Output of a DFT surrogate for known or invented materials.

With ML-r2SCAN meta-GGA, we obtain for Mg5SiAs2 in R-3m, no. 166 (temp. 300 K) a κL at 100 nm grain size of 2.86 W/(m K).